A machine-learned model estimated all of the following values to approximate the stated functional; they are not calculations or measurements. Some random noise has been added.

Estimated defect-pair binding energy (all species neutral, positive for attraction) for a pair of adjacent defects in quartz-type GeO2 comprising an interstitial C atom and one H atom in place of a host O atom (estimated HSE06): 2.1 eV.
Here the defect-pair binding energy for one C atom in place of a host Sb atom as a nearest neighbour of Cd substituting for Ga in zinc-blende GaSb (remark: all defects neutral) is given by estimated HSE06 as about 0.55 eV.
The estimated r2SCAN number for the segregation energy per atom (most stable interface position minus a position inside the semiconductor) of the Hf_i defect at the interface between ScSb and Ge(001) (remark: an idealized interface) is about -3.0 eV.
Based on estimated HSE06, the total binding energy (energy released on assembling the neutral cluster from isolated neutral defects) for a monovacancy with three In and one Ge substituted in its first shell in Si (Fd-3m) is estimated at 5.5 eV.
With the estimated r2SCAN functional, the relaxed work of separation (impurity left on the energetically preferred surface) for the interface between Co(0001) and Al-ended 211 MAX-type V2AlC(0001) containing 8.0 O atoms per square nanometre (remark: not checked against measurements) works out to 1.9 J/m².
Evaluating the relaxed work of separation (impurity left on the energetically preferred surface) for an overlayer of AgMg(110) on N-ended Ta2N(11-21) (ε-Fe2N structure) with O impurities at 1.1e15 cm⁻² at the buried interface (remark: not checked against measurements) with estimated r2SCAN gives 1.37 J/m².
